Estimated by a model fitted to DFT

W2B(211) on Bi2GeO5(110) by ML-r2SCAN+rVV10 (remark: this method failed a lab check: work of separation) -> work of separation 2.05 J/m²
AlN(10-10) on SrS2(100) by ML-r2SCAN+rVV10 -> work of separation 0.94 J/m²
Ni3N(10-11) on TaS2(0001) by ML-r2SCAN+rVV10 -> work of separation 2.39 J/m²
I4/mmm WSi2(001) on Fm-3m HfN(100) by ML-r2SCAN+rVV10 -> work of separation 3.05 J/m²
ZrW2(110) on In4Te3(010) by ML-r2SCAN+rVV10 (remark: this method failed a lab check: work of separation) -> work of separation 2.09 J/m²
P42/n Zr3Si(100) on Pnma Cs2S(100) by ML-r2SCAN+rVV10 (remark: this method failed a lab check: work of separation) -> work of separation 0.94 J/m²
Sc(0001) on Nb2O5(111) (B-type pentoxide structure) by ML-r2SCAN+rVV10 (remark: this method failed a lab check: a work of adhesion's change between two substrates) -> work of separation 3.64 J/m²
AcH2(110) on cubic CdSe(100) by ML-r2SCAN+rVV10 (remark: this method failed a lab check: work of separation) -> work of separation 1.45 J/m²
AcH2(111) on cubic GaN(111)A by ML-r2SCAN+rVV10 (remark: this method failed a lab check: work of separation) -> work of separation 2.23 J/m²
Pm-3m Ca3BiN(110) on Pmc21 ScAlN2(110) [wurtzite (10-10)] by ML-r2SCAN+rVV10 -> work of separation 1.56 J/m²
V3B2(110) on NiFe2O4(100) [spinel (110)] by ML-r2SCAN+rVV10 (remark: this method failed a lab check: work of separation) -> work of separation 3.83 J/m²
Ba3SnO(111) on SrMg2N2(0001) by ML-r2SCAN+rVV10 (remark: this method failed a lab check: work of separation) -> work of separation 0.91 J/m²